Task: estimate the ML-r2SCAN result for Hf₀.₅₁Al₀.₃₄Sr₀.₁₅Ox glass (remark: a learned potential made the glass).
Answer: total dielectric constant (electronic + ionic) 14

Task: estimate the ML-r2SCAN result for amorphous Fe70Lu30 oxynitride with 60% N (remark: a learned potential made the glass).
Answer: total dielectric constant (electronic + ionic) 18

Task: estimate the ML-r2SCAN result for amorphous Hf56Ir22W22 oxide (remark: a learned potential made the glass).
Answer: total dielectric constant (electronic + ionic) 15

Q: What does ML-r2SCAN give for In₀.₃₁Zn₀.₃Sn₀.₂Mg₀.₁₉Ox glass (remark: a learned potential made the glass)?
A: The total dielectric constant (electronic + ionic) is 14.

Task: estimate the ML-r2SCAN result for Mg–Ta–Te glass (19 at.% Mg, 6 at.% Ta and 75 at.% Te) (remark: a learned potential made the glass).
Answer: total dielectric constant (electronic + ionic) 25

Task: estimate the ML-r2SCAN result for amorphous Hf52Si25Fe18Zr5 oxide (remark: a learned potential made the glass).
Answer: total dielectric constant (electronic + ionic) 14

Task: estimate the ML-r2SCAN result for amorphous Ge27Si5Sb13Te55 (remark: a learned potential made the glass).
Answer: total dielectric constant (electronic + ionic) 30

Q: What does ML-r2SCAN give for Ge–Te–Se–S glass (31 at.% Ge, 17 at.% Te, 21 at.% Se and 31 at.% S) (remark: a learned potential made the glass)?
A: The total dielectric constant (electronic + ionic) is 9.

Q: What does ML-r2SCAN give for amorphous Si7In93 (remark: a learned potential made the glass)?
A: The total dielectric constant (electronic + ionic) is 23.

Q: What does ML-r2SCAN give for Ge₀.₇Bi₀.₃Ox glass (remark: a learned potential made the glass)?
A: The total dielectric constant (electronic + ionic) is 11.

Task: estimate the ML-r2SCAN result for amorphous Si57P31Ti12 oxynitride with 65% N (remark: a learned potential made the glass).
Answer: total dielectric constant (electronic + ionic) 9

Task: estimate the ML-r2SCAN result for amorphous Ca51Si49 oxide (remark: a learned potential made the glass).
Answer: total dielectric constant (electronic + ionic) 9

Task: estimate the ML-r2SCAN result for Ta₀.₆₆Bi₀.₃₄Ox glass (remark: a learned potential made the glass).
Answer: total dielectric constant (electronic + ionic) 23

Task: estimate the ML-r2SCAN result for amorphous Si96Cu4 oxide (remark: a learned potential made the glass).
Answer: total dielectric constant (electronic + ionic) 3.9

Q: What does ML-r2SCAN give for In₀.₄₈Sc₀.₂₉Si₀.₂₃Ox glass (remark: a learned potential made the glass)?
A: The total dielectric constant (electronic + ionic) is 14.

Task: estimate the ML-r2SCAN result for amorphous As40Ge34Se26 (remark: a learned potential made the glass).
Answer: total dielectric constant (electronic + ionic) 17

Task: estimate the ML-r2SCAN result for Si–C–O–H glass (12 at.% Si, 24 at.% C, 9 at.% O and 55 at.% H, 2.289 g/cm3) (remark: a learned potential made the glass).
Answer: total dielectric constant (electronic + ionic) 5.3

Task: estimate the ML-r2SCAN result for Al-B-Si-O-N glass (cation ratio Al:B:Si = 71:21:8, N/(N+O) = 0.61) (remark: a learned potential made the glass).
Answer: total dielectric constant (electronic + ionic) 9

Task: estimate the ML-r2SCAN result for amorphous Hf49Al28Co18Mo5 oxide (remark: a learned potential made the glass).
Answer: total dielectric constant (electronic + ionic) 16

Task: estimate the ML-r2SCAN result for amorphous Sb37Te38Se25 (remark: a learned potential made the glass).
Answer: total dielectric constant (electronic + ionic) 41

Q: What does ML-r2SCAN give for Si₀.₇Ga₀.₃Ox glass (remark: a learned potential made the glass)?
A: The total dielectric constant (electronic + ionic) is 5.1.

Q: What does ML-r2SCAN give for LuZrOx glass (Lu:Zr = 88:12) (remark: a learned potential made the glass)?
A: The total dielectric constant (electronic + ionic) is 16.

Q: What does ML-r2SCAN give for amorphous Hf64Mo15Sc12Y9 oxide (remark: a learned potential made the glass)?
A: The total dielectric constant (electronic + ionic) is 19.

Task: estimate the ML-r2SCAN result for silicon-carbon-nitrogen glass (32 at.% Si, 43 at.% C and 25 at.% N, 2.580 g/cm3) (remark: a learned potential made the glass).
Answer: total dielectric constant (electronic + ionic) 11

Task: estimate the ML-r2SCAN result for ZnAlNbOx glass (Zn:Al:Nb = 95:3:2) (remark: a learned potential made the glass).
Answer: total dielectric constant (electronic + ionic) 12

Task: estimate the ML-r2SCAN result for As–Se–S glass (9 at.% As, 87 at.% Se and 4 at.% S) (remark: a learned potential made the glass).
Answer: total dielectric constant (electronic + ionic) 9

Q: What does ML-r2SCAN give for Hf₀.₇₂Ca₀.₂₈Ox glass (remark: a learned potential made the glass)?
A: The total dielectric constant (electronic + ionic) is 17.

Q: What does ML-r2SCAN give for Zr-Si-Hf-Y-O-N glass (cation ratio Zr:Si:Hf:Y = 30:25:23:22, N/(N+O) = 0.2) (remark: a learned potential made the glass)?
A: The total dielectric constant (electronic + ionic) is 18.

Task: estimate the ML-r2SCAN result for Ta₀.₅₄Hf₀.₂₁Nb₀.₁₆Ti₀.₀₉Ox glass (remark: a learned potential made the glass).
Answer: total dielectric constant (electronic + ionic) 19

Q: What does ML-r2SCAN give for hafnium silicon titanium oxide glass (Si/(Hf+Si+Ti) = 0.34, Ti/(Hf+Si+Ti) = 0.12) (remark: a learned potential made the glass)?
A: The total dielectric constant (electronic + ionic) is 12.

Task: estimate the ML-r2SCAN result for W₀.₃₈Hf₀.₂₈Ta₀.₂La₀.₁₄Ox glass (remark: a learned potential made the glass).
Answer: total dielectric constant (electronic + ionic) 14

Q: What does ML-r2SCAN give for Al-Si-Sc-O-N glass (cation ratio Al:Si:Sc = 39:39:22, N/(N+O) = 0.5) (remark: a learned potential made the glass)?
A: The total dielectric constant (electronic + ionic) is 11.